Machine-learning estimates, not calculations

diamond cubic silicon [Fd3̄m], complex of substitutional Au and substitutional Na | estimated HSE06 (remark: shallow levels aren't counted) | trap depth Ec − Et (1-/0): 0.42 eV
corundum (alumina), complex of O-site P and Al-site Sb | ML-HSE06 (remark: shallow levels aren't counted) | trap level Et − Ev (1-/1+): 5.31 eV
diamond-cubic Ge [Fd-3m], interstitial Ge next to interstitial Ni | ML-predicted HSE06 | pairing energy (positive = bound) for (Geᵢ-Niᵢ)⁰ from Geᵢ⁰ + Niᵢ⁰: 0.55 eV
hexagonal La2O3 [P-3m1], B on La's site next to Ge on La's site | surrogate HSE06 | pairing energy (positive = bound) for (B(La)-Ge(La))⁴⁺ from B(La)³⁺ + Ge(La)¹⁺: 0.53 eV